ML-RPBE predicts that the (001) facet of VRuP2 (vanadium ruthenium phosphide) (space group P21/m, #11) has a RPBE adsorption energy of CO of -1.3 eV. ML-DFT (r2SCAN) gives the (10-10) surface of CaAg5 (space group P6/mmm) a meta-GGA (r2SCAN) adsorption energy for *H of -0.4 eV. ML-RPBE gives the (010) facet of La2Si3 (lanthanum silicide) (space group Cmcm, #63) a DFT-RPBE adsorption energy E_ads of N of -0.8 eV. ML-RPBE predicts that the (0001) surface of Hf10In3Sb3 (space group P-62m) has a DFT-RPBE adsorption energy E_ads of H of -1.3 eV. ML-DFT (r2SCAN) predicts that the (001) surface of Gd2MoC2 (space group P42/mnm) has a meta-GGA (r2SCAN) adsorption energy for *H of -1.0 eV. ML-RPBE gives the (110) facet of Ga2IrO6 (gallium iridium oxide) (space group P42/mnm, #136) a DFT-RPBE adsorption energy E_ads of N of 1.9 eV. ML-RPBE predicts that the (100) surface of Dy6InS8 (space group Fm-3m) has a DFT-RPBE adsorption energy E_ads of N of 0.5 eV. ML-DFT (r2SCAN) gives the (001) facet of HgInSnS4 (mercury indium tin sulfide) (space group P21, #4) a meta-GGA (r2SCAN) adsorption energy for *H of 0.1 eV. an ML model of the study of adsorption in HSE06 (starting from r2SCAN's structures) gives the (0001) facet of intermetallic K3Mg6Sn4Au18 (space group P-3m1, #164) a hybrid-DFT (HSE06) adsorption energy for *H of 0.1 eV. ML-DFT (r2SCAN) predicts that the (001) facet of intermetallic SmCu2Ga2 (space group P4/nmm, #129) has a ΔE_H2O* (r2SCAN) of -0.9 eV. ML-RPBE predicts that the (111) facet of intermetallic IrInCu (space group Cmce, #64) has a DFT-RPBE adsorption energy E_ads of H of -0.5 eV. ML-RPBE predicts that the (110) facet of intermetallic MgHg (space group Pm-3m, #221) has a RPBE adsorption energy of CO of -0.1 eV. ML-RPBE gives the (001) facet of Sr2SeS4 (space group I4/mmm, #139) a DFT-RPBE adsorption energy E_ads of N of 1.8 eV. ML-DFT (r2SCAN) predicts that the (111) facet of intermetallic MgZrPdAg (space group F-43m, #216) has a ΔE_OOH* (r2SCAN) of 1.9 eV. ML-RPBE predicts that the (010) facet of CuGeSnO6 (space group Pna21, #33) has a DFT-RPBE adsorption energy E_ads of H of -2.3 eV. ML-RPBE gives the (110) facet of Zr2IrSi2 (zirconium iridium silicide) (space group P4/mbm, #127) a RPBE adsorption energy of NH2 of -1.1 eV. ML-RPBE gives the (111) facet of KN2SO2F5 (space group P21/m, #11) a DFT-RPBE adsorption energy E_ads of N of 2.9 eV. an ML model of the study of adsorption in HSE06+D4 (starting from r2SCAN's structures) predicts that the (110) facet of P2O5 (space group P4122, #91) has an OH adsorption energy (HSE06+D4) of 1.8 eV. ML-RPBE predicts that the (112) facet of Sr3SnS4 (strontium tin sulfide) (space group I4/mmm, #139) has a DFT-RPBE adsorption energy E_ads of O of 1.3 eV. ML-RPBE predicts that the (12-1) facet of C15H12N4O (space group P-1, #2) has a RPBE adsorption energy of CO of 0.0 eV. an ML model of the study of adsorption in HSE06 (starting from r2SCAN's structures) predicts that the (110) facet of MgSnP2 (magnesium tin phosphide) (space group P-4m2, #115) has a hybrid-DFT (HSE06) adsorption energy for *F of -0.8 eV. ML-BEEF-vdW, on RPBE's structures predicts that the (11-20) surface of Zr11Ag2C8 (space group R3m) has a BEEF-vdW-computed energy of adsorption for OH of -2.4 eV. ML-RPBE gives the (01-13) surface of CsHf3Bi4Sb (space group P3m1) a DFT-RPBE adsorption energy E_ads of H of -0.2 eV. an ML model of the study of adsorption in HSE06 (starting from r2SCAN+rVV10's structures) gives the (102) facet of Zn3SrSe4 (zinc strontium selenide) (space group I-42m, #121) a hybrid-DFT (HSE06) adsorption energy for *O of 1.8 eV. ML-DFT (r2SCAN) gives the (22-1) facet of La4PNS2 (space group P2/m, #10) a ΔE_NH3* (r2SCAN) of -0.7 eV. ML-RPBE gives the (100) facet of InAl2As3 (indium aluminum arsenide) (space group Pmn21, #31) a DFT-RPBE adsorption energy E_ads of S of -0.1 eV. ML-RPBE gives the (10-12) facet of Ta2PtSe6 (tantalum platinum selenide) (space group P-3m1, #164) a DFT-RPBE adsorption energy E_ads of C of 3.7 eV. an ML model of the study of adsorption in HSE06 (starting from r2SCAN's structures) predicts that the (130) surface of CoPd (space group Cmcm) has a hybrid-DFT (HSE06) adsorption energy for *O of 0.4 eV. ML-RPBE gives the (10-17) facet of Ti4C3N (space group R-3m, #166) a DFT-RPBE adsorption energy E_ads of O of 0.1 eV. ML-BEEF-vdW, on RPBE's structures gives the (011) facet of Mg4Pd20AgAu11Ga4 (space group P2, #3) a BEEF-vdW-computed energy of adsorption for CO of -1.3 eV. an ML model of the study of adsorption in HSE06+D4 (starting from r2SCAN's structures) gives the (100) facet of Ge2As2S5 (space group Aem2, #39) a CO adsorption energy (HSE06+D4) of -0.2 eV. ML-RPBE predicts that the (0001) surface of HfTe2 (space group P-3m1) has a RPBE adsorption energy of OH of 0.9 eV.